formula & space group & theory & result \\
\hline
Ba3ZrMo2O9 & C2 & ML-HSE06 & electronic part of the relative permittivity (ε_el) 5.98 \\
SbB3Se6 & P-1 & ML-r2SCAN & electronic part of the relative permittivity (ε_el) 6.35 \\
LiMgCr(PO4)2 & Cm & ML-HSE06 & electronic part of the relative permittivity (ε_el) 2.93 \\
Sn3(BF4)F5 & P2_1/c & ML-r²SCAN and r²SCAN+rVV10 & electronic part of the relative permittivity (ε_el) 2.81 \\
SrZrSn14O24 & C2 & ML-r2SCAN & electronic part of the relative permittivity (ε_el) 4.77 \\
NaLuF4 & Pmma & ML-r2SCAN & electronic part of the relative permittivity (ε_el) 2.14 \\
K3Na2Sb10F55 & C2/m & ML-HSE06 & electronic part of the relative permittivity (ε_el) 1.94 \\
CaB2Se4 & P21/c & ML-r2SCAN & r2SCAN-calculated ε_inf 6.18 \\
wurtzite-stannite Li2CdGeS4 & - & ML-r²SCANh & electronic part of the relative permittivity (ε_el) 4.38 \\
Li3Nd3Te2O12 & Cc & ML-HSE06 & electronic part of the relative permittivity (ε_el) 3.52 \\
K4PbF6 & R-3c & ML-HSE06 & electronic part of the relative permittivity (ε_el) 2.15 \\
La6BeGe2S14 & Imma & ML-HSE06 & electronic part of the relative permittivity (ε_el) 6.09 \\